Estimates from a network trained on simulations for possibly hypothetical materials.

Formula & Space group & Method & Absorptance averaged over the solar spectrum in the opaque limit [%] \\
\hline
Ag$_{5}$Cu$_{4}$Mg$_{6}$Ti & Cm & ML-DFT (r2SCAN) & 27.2 \\
Ga$_{6}$HoIr$_{2}$Ta$_{6}$ & Pmmm & ML-DFT (r2SCAN) & 44.0 \\
Mg2IrPt9 & P4/mmm & ML-DFT (r2SCAN) & 28.0 \\
Sc2AuZn & P4/mmm & ML-DFT (r2SCAN) & 45.2 \\
Co$_{5}$Pt$_{6}$W & Cmmm & ML-DFT (r2SCAN) & 35.0 \\
Li2Zr2Ti3Nb3Ir2 & P63/mmc & ML-DFT (r2SCAN) & 39.7 \\
Pd$_{2}$Rh & Cmcm & ML-DFT (r2SCAN) & 22.7 \\
AlCPt$_{5}$ScZn$_{3}$ & Cm & ML-DFT (r2SCAN) & 41.1 \\